Estimated by a model fitted to DFT

ML-estimated HSE06 run on bixbyite yttrium oxide, fluorine atom occupying an oxygen lattice site adjacent to a sodium atom occupying an yttrium lattice site (remark: shallow levels aren't counted) finished: transition level above valence band (+1/0) = 0.74 eV
estimated HSE06 run on InGaZnO4 in P2/m, K on Zn's site next to Mg on Ga's site, an ordered alloy (remark: shallow levels aren't counted) finished: transition level above valence band (-1/-2) = 1.2 eV
ML-estimated HSE06 run on quartz (silica) in P3₂21, no. 154, sodium atom occupying a silicon lattice site adjacent to a phosphorus atom occupying an oxygen lattice site (remark: shallow levels aren't counted) finished: transition level above valence band (+3/+2) = 1.74 eV
ML-HSE06 run on monoclinic ZrO2 in P21/c, La on Zr's site next to O on Zr's site (remark: shallow levels aren't counted) finished: transition level above valence band (0/-1) = 1.66 eV
ML-estimated HSE06 run on c-indium oxide, fluorine interstitial adjacent to the oxygen self-interstitial (remark: shallow levels aren't counted) finished: transition level above valence band (+1/0) = 1.03 eV
surrogate HSE06 run on GaN (gallium nitride), nitrogen-site vacancy adjacent to a vanadium interstitial (remark: shallow levels aren't counted) finished: transition level above valence band (+3/+2) = 0.99 eV
ML-HSE06 run on monoclinic hafnium oxide, iron atom occupying a hafnium lattice site adjacent to a selenium atom occupying an oxygen lattice site (remark: shallow levels aren't counted) finished: transition level above valence band (-1/-2) = 3.4 eV
surrogate HSE06 run on rhombohedral lanthanum aluminate, lithium atom occupying an aluminum lattice site adjacent to a phosphorus atom occupying a lanthanum lattice site (remark: shallow levels aren't counted) finished: transition level above valence band (0/-2) = 3.49 eV
ML-HSE06 run on monoclinic gallium oxide, germanium atom occupying a gallium lattice site adjacent to a chlorine interstitial (remark: shallow levels aren't counted) finished: transition level above valence band (+2/+1) = 2.33 eV
surrogate HSE06 run on corundum (alumina), copper interstitial adjacent to a potassium interstitial (remark: shallow levels aren't counted) finished: transition level above valence band (+3/+2) = 2.33 eV
estimated HSE06 run on anatase titanium dioxide, strontium atom occupying a titanium lattice site adjacent to an yttrium atom occupying a titanium lattice site (remark: shallow levels aren't counted) finished: transition level above valence band (+1/0) = 0.91 eV
ML-estimated HSE06 run on zinc-blende InP in F-43m, B on In's site next to W on In's site (remark: shallow levels aren't counted) finished: transition level above valence band (+1/0) = 1.3 eV
ML-estimated HSE06 run on Si (silicon), substitutional yttrium adjacent to a beryllium interstitial (remark: shallow levels aren't counted) finished: transition level above valence band (+1/-1) = 1.07 eV
ML-estimated HSE06 run on Si₂N₂O (disilicon dinitride oxide) in Cmc2₁, no. 36, tantalum atom occupying a silicon lattice site adjacent to a zirconium atom occupying a silicon lattice site (remark: shallow levels aren't counted) finished: transition level above valence band (0/-1) = 4.55 eV
estimated HSE06 run on β-silicon nitride, beryllium atom occupying a silicon lattice site adjacent to a silicon-site vacancy (remark: shallow levels aren't counted) finished: transition level above valence band (-4/-5) = 3.7 eV
surrogate HSE06 run on 2H-WSe2 in P63/mmc, Fe on W's site next to Ta on W's site (remark: shallow levels aren't counted) finished: transition level above valence band (0/-1) = 0.17 eV